{"compound": "RhTe6Cl3", "space_group": "R-3c", "method": "ML-r2SCAN and r2SCAN+rVV10", "electronic contribution to the dielectric constant": 9.4}